Surrogate-model predictions

baddeleyite-type hafnium oxide, carbon-sodium pair (Cᵢ–Na_Hf) / ML-DFT-HSE06 (remark: shallow levels aren't counted) / (+/−) thermodynamic transition level above the valence band edge 3.55 eV
alumina (space group R3̄c), diffusion of interstitial antimony, corundum, singly positive / surrogate DFT-HSE06 / migration barrier 1.96 eV
4H-SiC (space group P63mc), Ge on C's site next to interstitial Cr / surrogate DFT-HSE06 / complex binding energy (energy cost of separating the pair) for Ge_C⁰ + Crᵢ⁰ ⇌ (Ge_C–Crᵢ)⁰ 0.28 eV
m-zirconia, lithium-niobium pair (Liᵢ–Nb_Zr) / surrogate DFT-HSE06 / complex binding energy (energy cost of separating the pair) for Fermi level at the conduction band minimum 0.24 eV
wurtzite GaN (space group P63mc), W on Ga's site next to interstitial Cu / ML-DFT-HSE06 (remark: shallow levels aren't counted) / (+/0) thermodynamic transition level above the valence band edge 2.71 eV